Properties predicted by machine learning for materials that may not exist (not first-principles results).

Fe2Cd2Mn8PN4 (space group Fmm2) by ML-r²SCAN → interband ε2 (3 eV) 13.1
AlCuHfZn (space group F-43m) by ML-r²SCAN → interband ε2 (3 eV) 15.0
Pt4P3 (space group R-3m) by ML-r2SCAN+rVV10 → interband ε2 (3 eV) 12.5
Mg9Sc2Nb10Fe9Ge6Pd3 (space group P4mm) by ML-r²SCAN → interband ε2 (3 eV) 18.5
BiY5P4 (space group R-3m) by ML-r2SCAN+rVV10 → interband ε2 (3 eV) 9.8
BiLa4Sb2S (space group P2/m) by ML-r2SCAN+rVV10 → interband ε2 (3 eV) 10.3
BiRh6La12 (space group Im-3) by ML-r²SCAN → interband ε2 (3 eV) 14.0
Zn8Ag2Cu (space group C2/m) by ML-r²SCAN → interband ε2 (3 eV) 9.3
MnV4Sb4Mo4 (space group Immm) by ML-r²SCAN → interband ε2 (3 eV) 20.7
SnAg3Pt (space group Cmcm) by ML-r²SCAN → interband ε2 (3 eV) 9.6
ordered Ba0.25Sr0.75Zr2 (space group P3m1) by ML-r²SCAN → interband ε2 (3 eV) 10.5
Th8Si5Ir (space group I-4) by ML-r²SCAN → interband ε2 (3 eV) 14.7
YTi6Ga6CoCu (space group I4/mmm) by ML-r²SCAN → interband ε2 (3 eV) 15.3
Ga2Pd5Sc (space group I4/mmm) by ML-r²SCAN → interband ε2 (3 eV) 16.9
SnGaPt5 (space group P4/mmm) by ML-r²SCAN → interband ε2 (3 eV) 13.8
SnNi9Ta2 (space group R3) by ML-r²SCAN → interband ε2 (3 eV) 20.6
NiSiAs4 (space group P21/c) by ML-r²SCAN → interband ε2 (3 eV) 24.8
SrSn5Si2 (space group Immm) by ML-r²SCAN → interband ε2 (3 eV) 17.0
Al3Ag2CuZr3 (space group P-62m) by ML-r²SCAN → interband ε2 (3 eV) 12.7
LaMnNiGeC (space group P3m1) by ML-r²SCAN → interband ε2 (3 eV) 11.7
Y4In12Ge4PtRh4 (space group P3m1) by ML-r²SCAN → interband ε2 (3 eV) 15.9
Ni2YLaAs2O2 (space group P4mm) by ML-r²SCAN → interband ε2 (3 eV) 6.98
Nb2W3Mo4 (space group P-3m1) by ML-r²SCAN → interband ε2 (3 eV) 21.8
W2MgCa8 (space group C2/m) by ML-r²SCAN → interband ε2 (3 eV) 5.12
SiNi2Au (space group P4/mmm) by ML-r²SCAN → interband ε2 (3 eV) 10.7
AuAgCa4O (space group Cmcm) by ML-r²SCAN → interband ε2 (3 eV) 3.42
Sc4NTe3 (space group I4/mmm) by ML-r²SCAN → interband ε2 (3 eV) 7.01
Al3Cu2NiNb2Sc (space group Amm2) by ML-r²SCAN → interband ε2 (3 eV) 14.2
InGa8Sn3Pt12 (space group P63/mmc) by ML-r²SCAN → interband ε2 (3 eV) 11.3
Re3Co (space group P63/mmc) by ML-r²SCAN → interband ε2 (3 eV) 29.7
Al10Ni2La (space group Cmcm) by ML-r²SCAN → interband ε2 (3 eV) 17.9
La2Zn4MgGa3 (space group P-4m2) by ML-r²SCAN → interband ε2 (3 eV) 15.1